These calculated values have been blurred a little, so none is exact

Q: What does approximate HSE06 give for a complex of a Mg atom occupying an In site and a missing In atom in bixbyite In2O3?
A: The binding energy (positive if they attract) (Mg_In(-1) + v_In(0) → Mg_In–v_In(-1)) is 0.64 eV.

Task: estimate the approximate HSE06 result for As on Si's site next to a vacancy of Si in 4H-SiC (remark: As_Si–v_Si(+1) can rearrange into a lower defect; As_Si–v_Si can rearrange into a lower defect; v_Si can rearrange into a lower defect).
Answer: complex binding energy, As_Si(+1) + v_Si(0) → As_Si–v_Si(+1) -0.31 eV

Q: What does approximate HSE06 give for N on O's site next to Zr on Si's site in α-quartz SiO2?
A: The binding energy (positive if they attract) (N_O(+1) + Zr_Si(0) + h⁺ → N_O–Zr_Si(+2)) is 1.55 eV.

Q: What does approximate HSE06 give for one C atom in place of a host Al atom immediately neighbouring C occupying one Al site in α-Al2O3 (space group R-3c) (remark: the host may rearrange around C_Al–C_Al(0); C_Al–C_Al(0) may not be converged)?
A: The binding energy for all-neutral constituents is 5.19 eV.

Task: estimate the approximate HSE06 result for boron substituting for silicon next to a nickel interstitial in diamond cubic Si (space group Fd-3m).
Answer: Fermi-level-dependent binding energy at the valence band's top 0.52 eV

Task: estimate the approximate HSE06 result for the first-neighbour pair formed by F on the O sublattice and Al on the Hf sublattice in polar orthorhombic HfO2.
Answer: defect-pair binding energy for Al_Hf(0) + F_O(+1) → Al_Hf–F_O(+1) 0.34 eV

Task: estimate the approximate HSE06 result for a nearest-neighbor pair of Ge substituting for C and Ge on the C site in cubic diamond (C).
Answer: charge-conserving binding energy for Ge_C(0) + Ge_C(0) + h⁺ → Ge_C–Ge_C(+1) -2.46 eV

Q: What does approximate HSE06 give for a single P atom replacing Si immediately neighbouring P at a site normally held by Si in beta-Si3N4?
A: The Fermi-level-dependent binding energy at the valence band's top is -0.62 eV.